Surrogate-model predictions for known or invented materials.

With ML-r²SCAN, we obtain for silicon titanium sodium magnesium oxide glass (Si0.43Ti0.4Na0.09Mg0.08O1.785) (remark: a learned potential made the glass) a static relative permittivity ε_r of 10.1. With ML-r²SCAN, we obtain for germanium silicon aluminum phosphorus oxide glass (Ge0.33Si0.28Al0.22P0.17O1.975) (remark: a learned potential made the glass) a static relative permittivity ε_r of 5.02. With ML-r²SCAN, we obtain for aluminum tin indium oxide glass (Al0.46Sn0.4In0.14O1.7) (remark: a learned potential made the glass) a static relative permittivity ε_r of 12.3. Calculations on GeTe2S7 glass with ML-r²SCAN (remark: a learned potential made the glass) yield a static relative permittivity ε_r of 9.5. With ML-r²SCAN, we obtain for SiCaON glass (22.6 at.% Si, 22.6 at.% Ca, 29.1 at.% O and 25.8 at.% N) (remark: a learned potential made the glass) a static relative permittivity ε_r of 11.5. Calculations on glassy Sn-Sb-As (18 at.% Sb and 4 at.% As, balance Sn) with ML-r²SCAN (remark: a learned potential made the glass) yield a static relative permittivity ε_r of 28.2. Calculations on amorphous Al38Ti34La28 oxide with ML-r²SCAN (remark: a learned potential made the glass) yield a static relative permittivity ε_r of 18.4. Calculations on SiCaON glass (27 at.% Si, 12.7 at.% Ca, 47.7 at.% O and 12.7 at.% N) with ML-r²SCAN (remark: a learned potential made the glass) yield a static relative permittivity ε_r of 8.1. With ML-r²SCAN, we obtain for yttrium silicon zirconium oxide glass (Y0.48Si0.34Zr0.18O1.76) (remark: a learned potential made the glass) a static relative permittivity ε_r of 14.0. Calculations on amorphous Sn85Zr15 oxide with ML-r²SCAN (remark: a learned potential made the glass) yield a static relative permittivity ε_r of 15.5. Calculations on amorphous Sn48In24Ti23Ga5 oxide with ML-r²SCAN (remark: a learned potential made the glass) yield a static relative permittivity ε_r of 16.8. Calculations on amorphous Sr78W22 oxynitride with 16% N with ML-r²SCAN (remark: a learned potential made the glass) yield a static relative permittivity ε_r of 12.9. With ML-r²SCAN, we obtain for amorphous Si62Bi38 oxynitride with 44% N (remark: a learned potential made the glass) a static relative permittivity ε_r of 13.4. With ML-r²SCAN, we obtain for amorphous Ni85B8Zr7 oxynitride with 57% N (remark: a learned potential made the glass) a static relative permittivity ε_r of 15.9. Calculations on Se-As-In glass (20 at.% As and 11 at.% In, balance Se) with ML-r²SCAN (remark: a learned potential made the glass) yield a static relative permittivity ε_r of 13.6. With ML-r²SCAN, we obtain for strontium niobium oxide glass (Sr0.55Nb0.45O1.675) (remark: a learned potential made the glass) a static relative permittivity ε_r of 14.8.